According to ML-r2SCAN+rVV10, a neutral O vacancy in ZrW4O12 (space group P21/c) (O-rich) has a defect formation energy of 5.27 eV.

At the ML-r2SCAN+rVV10 with HSE06 band edges level, TiAl(101) on Y2O3(110) (bixbyite structure) shows a Schottky barrier to the conduction band of 1.52 eV.

At the ML-r2SCAN+U level, LiMn(CO₃)₂ (space group P1̄, no. 2) (at 300 K) shows a monoisotopic lattice thermal conductivity of 4.9 W m-1 K-1.

At the ML model of a dielectric-dependent hybrid+SOC level, the β-Ga₁.₅In₀.₅O₃/β-AlGa₀.₅In₀.₅O₃ heterojunction (substrate: β-Al₀.₇₅Ga₁.₂₅O₃(2̄01)) (remark: this method failed a lab check) shows a conduction-band offset (β-AlIn₀.₅Ga₀.₅O₃ minus β-In₀.₅Ga₁.₅O₃) of 0.45 eV.

According to ML-HSE06, the (11-22) surface of Be2AlO2N (space group P3m1) (from the bulk band edges) has a VBM depth below vacuum of 6.76 eV.

According to ML-PBE0, Ba₁₇Ca₉PdO₂₇ (space group Cm, no. 8) has a ΔHf of -2.58 eV atom⁻¹.

According to ML-r2SCAN, a neutral Sr vacancy in SrAl4Te7 (space group Pnma) (Sr-rich) has a defect formation energy of 5.15 eV.

According to ML-r2SCAN, HfC on Si(111), with segregated Al has an interface energy of 0.91 J/m2.